Crystal	Symmetry	System	Functional	Remark	Result
W2La	#141	-	ML-r2SCAN	-	longitudinal sound speed 3.7 km/s
WRh3/4H-SiC(0001) contact	-	-	ML-r2SCAN with HSE06 band edges	this method failed a lab check	hole barrier 1.4 eV
CuSrSbOSe2	#11	(001) facet	ML-r2SCAN	-	tensile surface stress averaged over directions -0.2 N/m
EuB5O7F3	#36	at 300 K	ML-r2SCAN	-	heat capacity weighted anharmonic linewidth percent of frequency 4.5
Mo8Zr7Sr7P5	#5	-	ML-r2SCAN	-	absorption of a small sphere in water (400 to 700 nm) 14 μm²/μm³
Fr2NaLi11P7	P4/n	-	ML-r2SCAN+rVV10 shifted to the HSE06 gap	-	efficiency of an ideal solar cell 0.5 μm thick by direct absorption 14 %
Ca15Si4PdAu15	#139	-	ML-r2SCAN	-	predicted band gap with spin-orbit coupling 0.0 eV
Pt9AgSn2	P4/mmm	-	ML-r2SCAN	-	resistivity times mean free path along best axis 11 ×10⁻¹⁶ Ω m²
Gd4Al4O11	Pm	-	ML-r2SCAN	-	mean phonon frequency 376 cm-1
Ni6Ge5Ga	#10	-	ML-r2SCAN	-	volume 13 Å³/atom
Np2N3	#206	-	ML-r2SCAN	-	spin polarisation of current 100 %
Li5Ba	#191	-	ML-r2SCAN	-	interband ε2 (5 eV) 1.2